A fitted model's guesses for possibly hypothetical materials (not simulated directly).

With ML-r2SCAN + spin-orbit coupling, we obtain for SbAs5O15 (P21/m) a valence-band spin-splitting coefficient α of 0.000 eV Å.
With ML-r2SCAN + spin-orbit coupling, we obtain for MgGe2P2Cl2 (R-3m, No. 166) a valence-band spin-splitting coefficient α of 0.000 eV Å.
Calculations on Ac2CrP2N6 (R-3m, No. 166) with ML-r2SCAN + spin-orbit coupling yield a valence-band spin-splitting coefficient α of 0.000 eV Å.
With ML-r2SCAN + spin-orbit coupling, we obtain for C10H10BiN11 (Cmc21, No. 36) a valence-band spin-splitting coefficient α of 0.088 eV Å.
With ML-r2SCAN + spin-orbit coupling, we obtain for Ra5Sb2O2 (P4/mmm) a valence-band spin-splitting coefficient α of 0.000 eV Å.
Calculations on CsBaPS4 (P21/m, No. 11) with ML-r2SCAN + spin-orbit coupling yield a valence-band spin-splitting coefficient α of 0.000 eV Å.
With ML-r2SCAN + spin-orbit coupling, we obtain for MgSiO3 (Pnma, No. 62) a valence-band spin-splitting coefficient α of 0.000 eV Å.
With ML-r2SCAN + spin-orbit coupling, we obtain for Ga2GeTe (I-42d) a valence-band spin-splitting coefficient α of 0.118 eV Å.
With ML-r2SCAN + spin-orbit coupling, we obtain for RbCrUO6(NO3) (P21/c) a valence-band spin-splitting coefficient α of 0.000 eV Å.
With ML-r2SCAN + spin-orbit coupling, we obtain for SnWO4 (P21/c, No. 14) a valence-band spin-splitting coefficient α of 0.000 eV Å.
Calculations on C22H13ClN2 (P-1) with ML-r2SCAN + spin-orbit coupling yield a valence-band spin-splitting coefficient α of 0.000 eV Å.
Calculations on K2GeBr6 (P21/c, No. 14) with ML-r2SCAN + spin-orbit coupling yield a valence-band spin-splitting coefficient α of 0.000 eV Å.
With ML-r2SCAN + spin-orbit coupling, we obtain for AuInTe2 (P21/c, No. 14) a valence-band spin-splitting coefficient α of 0.000 eV Å.
Calculations on BCl3 (I213, No. 199) with ML-r2SCAN + spin-orbit coupling yield a valence-band spin-splitting coefficient α of 0.073 eV Å.
With ML-r2SCAN + spin-orbit coupling, we obtain for CaSnTeO6 (P312) a valence-band spin-splitting coefficient α of 0.085 eV Å.
Calculations on K4CaF6 (R-3c, No. 167) with ML-r2SCAN + spin-orbit coupling yield a valence-band spin-splitting coefficient α of 0.000 eV Å.